ML estimates for possibly hypothetical materials.

barium chromium oxide (Ba4Cr3O10) (Cmce) by ML-r2SCAN+U -> energy offset of the next same-spin conduction band 0.0 eV
zinc scandium chromium oxide (Zn2ScCrO6) (P21/c) by ML-r2SCAN+U -> energy offset of the next same-spin conduction band 0.0 eV
C10H16FeO10 (P-1) by ML-r2SCAN+U+rVV10 -> energy offset of the next same-spin conduction band 0.1 eV
KGdV4O12 (C2/c) by ML-r2SCAN -> energy offset of the next same-spin conduction band 0.0 eV
RbKMnCl6 (P312) by ML-r2SCAN+U+rVV10 -> energy offset of the next same-spin conduction band 0.0 eV
magnesium manganese molybdenum oxide (Mg3MnMo2O9) (P-3m1) by ML-r2SCAN+U -> energy offset of the next same-spin conduction band 0.1 eV
Cs2K3Sr2NpS8 (C2/m) by ML-r2SCAN+rVV10 -> energy offset of the next same-spin conduction band 0.0 eV
Mn3(SeO3)4 (P-1) by ML-r2SCAN+U -> energy offset of the next same-spin conduction band 0.1 eV